ML-r²SCAN+U predicts that PbGaNbO5 (C2/c) (remark: without LO-TO splitting) has a top optical phonon of 845 cm-1.